Machine-learned estimates follow: all values approximate what the named method would give, and none is a calculation or measurement. Some random noise has been added.

In this work, the dopant segregation energy (positive if the dopant prefers the semiconductor interior to every interface site) for a-Lu2O3 on Ge(100) with an interstitial sodium atom at the interface (remark: an idealized interface; a learned potential made the glass) at the ML-estimated r2SCAN meta-GGA level is -1.76 eV.
Modelling ruthenium at an interstitial site where Zr5Si3 meets Si(111) (remark: an idealized interface) with ML-estimated r2SCAN meta-GGA, one finds that the segregation energy (negative when the best interface site is more stable than a site inside the semiconductor) is -3.3 eV.
Based on ML-estimated r2SCAN meta-GGA, the energy of segregation (dopant at the optimal interface site minus dopant in the semiconductor) for one selenium atom in place of a host Si atom at the plane of contact between Y3Ge5 and Si(111) (remark: an idealized interface) is estimated at -1.4 eV.
[ML-estimated r2SCAN meta-GGA] The energy of segregation (dopant at the optimal interface site minus dopant in the semiconductor) for a single palladium interstitial in the interfacial region of Co/Si(100) (remark: an idealized interface) is -1.6 eV.
The ML-estimated r2SCAN meta-GGA data give the segregation energy per dopant atom for one cobalt atom in an interstitial position placed at the W-on-Ge(111) interface (remark: an idealized interface) as -2.44 eV.
Evaluating the best-site segregation energy for a substitutional antimony atom at the interface of Ge(110) with an overlayer of TaSi2 (remark: an idealized interface) with ML-estimated r2SCAN meta-GGA gives -1.30 eV.
For a system consisting of an interstitial nickel atom sitting between the MoN film and the Si(100) surface (remark: an idealized interface), the ML-estimated r2SCAN meta-GGA minimum segregation energy (interface minus semiconductor interior, at the most favourable site) is about -0.6 eV.
The value we adopt for the ML-estimated r2SCAN meta-GGA segregation energy (minimum dopant energy over interface sites minus its energy within the semiconductor) of La (fcc) on Si(100) with the Ti_i defect at the interface (remark: an idealized interface) is about -1.7 eV.
Using ML-estimated r2SCAN meta-GGA, we find that the segregation energy (negative when the best interface site is more stable than a site inside the semiconductor) for carbon on the Ge sublattice at the interface between Y5Si3 and Ge(100) (remark: an idealized interface) is -0.9 eV.
Estimated segregation energy per dopant atom for the NbGe2/SiGe(110) heterointerface hosting one antimony atom in place of a host Si atom (remark: an idealized interface) (ML-estimated r2SCAN meta-GGA): about -1.5 eV.
